Surrogate-model predictions

BaF₂(110) [Fm3̄m]/CsF(100) [Fm3̄m] interface
functional: surrogate r²SCAN+rVV10
separation work: 0.5 J/m^2

Zr₂Si(001) [I4/mcm]/NbRu(101) [P4/mmm] interface
functional: surrogate r²SCAN+rVV10
separation work: 4.1 J/m^2